Estimated by a model fitted to DFT

Pnma SrCaGe(101) on Pmc21 AlGaN2(010) [wurtzite (10-10)] by ML-predicted r2SCAN+rVV10 -> work of separation W_sep 2 J/m^2